Estimates, from a fitted model

Columns: ML-estimated Debye temperature [K]; ML-estimated volume per atom [Å³]; ML-estimated thermal conductivity [W/(m K)]
CsFe2P2 (cesium iron phosphide) (I4/mmm) = 324 21.0 4.34
Ga0.9In0.1P (gallium indium phosphide) = 420 20.8 23.9
TeVGe3 = 260 19.71 5.00
Ga6Hg3MoSe13S = 202 25.0 0.88
SmBaSb3 (samarium barium antimonide) = 200 32.2 5.2
Sn0.9In0.1S = 217 24.7 0.74
YbSi3Pt = 327 17.29 16.0
Zr2Cu4P3 (zirconium copper phosphide) = 379 14.57 4.50
Y4Mn0.1Fe0.9Ga12 = 343 18.47 17.8
MgCuIn (P-62m) = 272 18.41 74
LaS6 = 226 24.4 1.19
C6H21O4I3 = 227 11.40 1.28
Ni15Ir2S15 (nickel iridium sulfide) = 371 14.11 6.3
GdRh3C0.43B0.57 = 314 14.35 11.5
CuIn0.85Ga0.15Se2 = 227 23.9 3.48
BrIr2C2 = 190 17.11 9.2